ML-DFT (r2SCAN) gives rhombohedral Ti₆Zn₃Ni₆Ge₂Au (space group No. 166) a bulk modulus of elasticity of 161 GPa.

ML-DFT (r2SCAN) predicts that tetragonal Y₆Al₂CP (space group No. 121) has a bulk modulus of elasticity of 69 GPa.

ML-DFT (r2SCAN) gives hexagonal intermetallic LaPtAg (space group No. 189) a bulk modulus of elasticity of 94 GPa.

ML-DFT (r2SCAN) gives K4RuGe (space group P4/nmm) a bulk modulus of elasticity of 9 GPa.

ML-DFT (r2SCAN) gives EuV4InIrOs2Ru2 (space group P-1) a bulk modulus of elasticity of 186 GPa.

ML-DFT (r2SCAN) gives Tb2Cr6FeRh7 (space group F-43m) a bulk modulus of elasticity of 149 GPa.

ML-DFT (r2SCAN) predicts that Hf2Zn4SnPoO12 (space group P3m1) has a bulk modulus of elasticity of 168 GPa.

ML-r²SCAN+rVV10 gives SrNiMnBi2 (space group P21/m) a bulk modulus of elasticity of 54 GPa.

ML-r²SCAN+rVV10 predicts that triclinic AgS₂Se₄ (space group No. 2) has a bulk modulus of elasticity of 19 GPa.

ML-DFT (r2SCAN) predicts that monoclinic glycine sodium nitrate (space group No. 9) has a bulk modulus of elasticity of 19 GPa.

ML-DFT (r2SCAN) predicts that rhombohedral Mg₂OS (space group No. 160) has a bulk modulus of elasticity of 96 GPa.

ML-r²SCAN+rVV10 gives rhombohedral lanthanum bismuth zirconium selenide (La₃Bi₃ZrSe₈) (space group No. 166) a bulk modulus of elasticity of 50 GPa.